Neural-network predictions for possibly hypothetical materials:

When intermetallic La$_2$Rh$_9$Al$_{16}$ (space group Immm, No. 71) is calculated with ML-r2SCAN, the plasma frequency is 3.43 eV.
When Se2PdAl (space group P21/m) is calculated with ML-r2SCAN, the plasma frequency is 2.90 eV.
When intermetallic CeYPd$_4$ (space group P2$_1$2$_1$2, No. 18) is calculated with ML-r2SCAN, the plasma frequency is 2.52 eV.
When intermetallic InMg$_3$ (space group I4/mmm, No. 139) is calculated with ML-r2SCAN, the plasma frequency is 8.21 eV.
When TbPtAl4 (space group Cmcm) is calculated with ML-r2SCAN, the plasma frequency is 4.39 eV.
We ran ML-r2SCAN+U on BaSmNiO4 (space group I4mm) and found that its plasma frequency is 2.02 eV.
When La$_{11}$Mn$_8$Cr$_2$In$_2$Pd (space group Cm, No. 8) is calculated with ML-r2SCAN, the plasma frequency is 1.37 eV.
When Cs2Cu3HgF12 (space group C2/m) is calculated with ML-r2SCAN, the plasma frequency is 1.29 eV.
When TiZnSn49Ge22 (space group Pmm2) is calculated with ML-r2SCAN, the plasma energy in r2SCAN is 1.39 eV.
We ran ML-r2SCAN on intermetallic SrYPd$_2$ (space group P4/mmm, No. 123) and found that its plasma frequency is 5.19 eV.
When LaSnTe (space group P4/nmm) is calculated with ML-r2SCAN+rVV10, the plasma frequency is 4.36 eV.
We ran ML-r2SCAN+rVV10, from the Fermi surface on Ho$_4$LaTe$_5$ (holmium lanthanum telluride) (space group I4/mmm, No. 139) and found that its mean plasma frequency is 4.97 eV.
We ran ML-r2SCAN+rVV10 on Ba$_8$GeSb$_3$Te$_4$ (space group R-3m, No. 166) and found that its plasma frequency is 1.36 eV.
We ran ML-r2SCAN on intermetallic NiPdCu$_6$ (space group P4/mmm, No. 123) and found that its plasma frequency is 6.08 eV.
We ran ML-r2SCAN on intermetallic Au$_3$Cu$_2$Ga$_4$ (space group C2/m, No. 12) and found that its plasma frequency is 6.46 eV.
We ran ML-r2SCAN on intermetallic Ce$_3$Ni$_3$Pt (space group Cmcm, No. 63) and found that its plasma frequency is 2.02 eV.